NaLuZn2F8 [I422] by ML-r²SCAN → effective hole mass 5 m₀